ML-DFT (r2SCAN) gives orthorhombic MgNb₂ (Pbam, No. 55) a shear modulus of 39 GPa.
ML-DFT (r2SCAN) predicts that orthorhombic Hf₅Cr₇CuTePd₆ (Pmm2, No. 25) has a formation energy of -0.3 eV/atom.
ML-DFT (r2SCAN) gives tetragonal Ra₈ZrTi₇O₂₄ (I4mm, No. 107) a mean electron effective mass of 0.9 m_e.
ML-DFT (r2SCAN) predicts that the rhombohedral Tl₃Sb₃O₁₁(10-14) surface (R-3, No. 148) (from the bulk band edges) has an ionization energy of 6.8 eV.
ML-r2SCAN with HSE06 band edges gives a Mn(Ta) center in monoclinic indium orthotantalate (InTaO₄) (P2/c, No. 13) (remark: further charges may be stable) a transition level above valence band (0/-1) of 1.8 eV.
ML-hybrid DFT (HSE06) predicts that orthorhombic distrontium silicate (Sr₂SiO₄) (Cmce, No. 64) has an electronic permittivity of 3.3.
ML-r2SCAN+rVV10 with HSE06 band edges gives Ge₄As₂Te₇(0001) [R-3m] grown on MgV₂O₆(001) [C2/m], fit 3 a valence offset (film less substrate) of 3.1 eV.
ML-DFT (r2SCAN) predicts that monoclinic Tl₂Ti₂O₅ (C2/m, No. 12) has a shear modulus of 22 GPa.
ML-DFT (r2SCAN) gives monoclinic LaYIn₆ (P2/m, No. 10) a formation energy of -0.5 eV/atom.
ML-DFT (r2SCAN) gives the monoclinic Ba₃RaSrTa₄O₁₅(021) surface (Cc, No. 9) an ionization energy of 5.2 eV.
ML-DFT (r2SCAN) predicts that hexagonal Sc₃Ti₇S₆N₂O (P-62m, No. 189) has an estimated band gap of 0.0 eV.
ML-DFT (r2SCAN) gives RbZn3F9 (P6/mmm) a formation energy of -2.3 eV/atom.